Compound; Space group; System; Theory; Remark; Result
P63/mmc WSe2(0001) on Fm-3m RbBr(100); -; -; ML-r2SCAN+rVV10; this method failed a lab check; interfacial work of separation 0.2 J/m2
non-crystalline Ti0.6Nb0.18Ge0.22; -; -; ML-r²SCAN; a learned potential made the glass; formation energy per atom (E_form) -0.3 eV/atom
Fe(110) on a MgTiO3(10−14) (ilmenite structure) substrate; -; -; ML-r2SCAN+rVV10 with HSE06 band edges; -; Φ_Bn 1.0 eV
Co4TiGa intermetallic; P2_1/m; -; ML-r²SCAN; -; predicted band-gap energy 0.0 eV
orthorhombic TiGe2(111)/orthorhombic SrH2(100), coincidence cell 2; -; -; ML-r2SCAN+rVV10 with HSE06 band edges; this method failed a lab check; Φ_Bn 1.8 eV
amorphous Sm2O3 on Ge; -; -; ML-r2SCAN with hybrid band edges; "a learned potential made the glass; this method failed a lab check; 4f levels left out"; conduction band offset of Sm2O3 with respect to Ge 2.3 eV
Fe5Si (iron silicide); P4/mmm; (1 0 2) facet; an ML model of the study of adsorption in HSE06+D4 (starting from r2SCAN's structures); -; fluorine adsorption energy E_ads at the HSE06-D4 level -1.3 eV
ZnBe4Te5 (zinc beryllium telluride); I-4m2; -; ML-r²SCAN; -; ion-clamped dielectric constant (r²SCAN) 7.0
Y2ScN3 (yttrium scandium nitride); Immm; (1 0 7) facet; ML-r²SCAN; -; surface energy 1.2 J/m2
CdInGaTiN4; Pc; -; ML-r2SCANh; without LO-TO splitting; maximum zone-center phonon frequency (no LO-TO splitting) 761 cm^-1
SiGe(110) with an IrSn2 overlayer; -; -; ML-r²SCAN; -; interfacial energy per unit area (γ_int) 0.7 J/m2
Rh5Zn9 intermetallic; Cm; (0 1 0) facet; ML-LDA; -; work function φ 4.9 eV